These calculated values have been blurred a little, so none is exact

1. α-Al2O3, oxygen interstitial beside a hafnium atom occupying an aluminum site: approximate HSE06 binding energy (positive if they attract) (Hf_Al(+1) + O_i(+1) → Hf_Al–O_i(+2)) 0.21 eV
2. HfZrO4 in Pc, complex of Al replacing a Zr atom and an Y_Zr substitution, an ordered alloy: approximate HSE06 association energy for Al_Zr(-1) + Y_Zr(-1) → Al_Zr–Y_Zr(-2) -0.26 eV
3. HfSiO4 in I41/amd, one Y atom in place of a host Hf atom and the Si-on-Hf substitution side by side: approximate HSE06 binding energy (positive if they attract) (Si_Hf(-1) + Y_Hf(-1) → Si_Hf–Y_Hf(-2)) 0.32 eV
4. monoclinic HfO2 in P21/c, Sr_Hf-H_i complex: approximate HSE06 (remark: the host may rearrange around Sr_Hf–H_i(+2); a lower state of Sr_Hf–H_i(+2) may be missing; the host may rearrange around Sr_Hf(+1)) fixed-charge binding energy for Sr_Hf(+1) + H_i(+1) → Sr_Hf–H_i(+2) 0.21 eV
5. wurtzite GaN, F_N substitutional defect and the Mn-on-Ga substitution side by side: approximate HSE06 energy lowering upon pairing, F_N(+2) + Mn_Ga(0) → F_N–Mn_Ga(+2) 0.26 eV
6. β-Ga2O3, In_Ga-Zn_Ga complex: approximate HSE06 charge-conserving binding energy for In_Ga(0) + Zn_Ga(0) → In_Ga–Zn_Ga(0) 0.14 eV
7. 4H-SiC, F_i interstitial beside Sc replacing a Si atom: approximate HSE06 binding energy (positive if they attract) (Sc_Si(-1) + F_i(-1) → Sc_Si–F_i(-2)) 0.47 eV
8. cubic In2O3, W_In substitution beside carbon substituting for oxygen: approximate HSE06 (remark: C_O–W_In(+5) has rearranged away from the named sites; the host may rearrange around C_O–W_In(+5); C_O–W_In(+5) may not be converged; a level of C_O–W_In may be missing) association energy for C_O(+2) + W_In(+3) → C_O–W_In(+5) -1.59 eV